Neural-network predictions for real and hypothetical materials.

formula  theory  remark  static dielectric constant ε_0
melt-quenched amorphous Hf0.74Al0.26O0.43N0.96  ML-DFT (r2SCAN)  a learned potential made the glass  22.1
amorphous C32Ti43Si15N10 at 2.899 g/cm³  ML-DFT (r2SCAN)  a learned potential made the glass  16.6
melt-quenched amorphous Ge17Si10Te7Se66 (at.%)  ML-DFT (r2SCAN)  a learned potential made the glass  7.8
melt-quenched amorphous (Al2O3)0.663(Y2O3)0.26(SiO2)0.077  ML-DFT (r2SCAN)  a learned potential made the glass  10.9
melt-quenched amorphous (Ta2O5)0.361(HfO2)0.639  ML-DFT (r2SCAN)  a learned potential made the glass  18.4
melt-quenched amorphous (PbO)0.555(HfO2)0.289(Y2O3)0.087(Al2O3)0.069  ML-DFT (r2SCAN)  a learned potential made the glass  19.5
melt-quenched amorphous (In2O3)0.216(MgO)0.418(ZnO)0.275(Al2O3)0.092  ML-DFT (r2SCAN)  a learned potential made the glass  12.4
amorphous Al23Pb77  ML-DFT (r2SCAN)  a learned potential made the glass  23.2
amorphous Bi78B22 oxide  ML-DFT (r2SCAN)  a learned potential made the glass  23.4
melt-quenched amorphous (Nb2O5)0.5(HfO2)0.438(La2O3)0.062  ML-DFT (r2SCAN)  a learned potential made the glass  21.2
melt-quenched amorphous (HfO2)0.802(B2O3)0.198  ML-DFT (r2SCAN)  a learned potential made the glass  13.9
melt-quenched amorphous Ge0.71Mg0.29O0.12N1.06  ML-DFT (r2SCAN)  a learned potential made the glass  10.2
melt-quenched amorphous (SiO2)0.919(La2O3)0.081  ML-DFT (r2SCAN)  a learned potential made the glass  6.10
melt-quenched amorphous (HfO2)0.69(TiO2)0.31  ML-DFT (r2SCAN)  a learned potential made the glass  21.8
melt-quenched amorphous ZnO–SnO2 (87 mol% ZnO, 13 mol% SnO2)  ML-DFT (r2SCAN)  a learned potential made the glass  13.2
melt-quenched amorphous (SiO2)0.649(ZrO2)0.27(B2O3)0.081  ML-DFT (r2SCAN)  a learned potential made the glass  6.29
melt-quenched amorphous (SnO2)0.651(In2O3)0.205(GeO2)0.145  ML-DFT (r2SCAN)  a learned potential made the glass  14.6
melt-quenched amorphous (SiO2)0.62(HfO2)0.38  ML-DFT (r2SCAN)  a learned potential made the glass  7.31
Ta11.7Ca11.7Ge5.9Nb5.2O65.6 glass  ML-DFT (r2SCAN)  a learned potential made the glass  14.9
melt-quenched amorphous Ge45Se18S37 (at.%)  ML-DFT (r2SCAN)  a learned potential made the glass  15.2
melt-quenched amorphous (SiO2)0.75(B2O3)0.169(Al2O3)0.081  ML-DFT (r2SCAN)  a learned potential made the glass  3.94
melt-quenched amorphous (ZnO)0.491(P2O5)0.17(SiO2)0.199(SnO2)0.14  ML-DFT (r2SCAN)  a learned potential made the glass  8.2
melt-quenched amorphous (TeO2)0.621(B2O3)0.2(P2O5)0.179  ML-DFT (r2SCAN)  a learned potential made the glass  12.4
melt-quenched amorphous (ZrO2)0.543(HfO2)0.394(Nb2O5)0.064  ML-DFT (r2SCAN)  a learned potential made the glass  22.2